Calculated results with some random noise added

Compound; Case; Method; Transition level above valence band (+1/0) [eV]
monoclinic HfO₂; complex of a tungsten substitutional on hafnium and a zirconium substitutional on hafnium; approximate DFT-HSE06; 3.37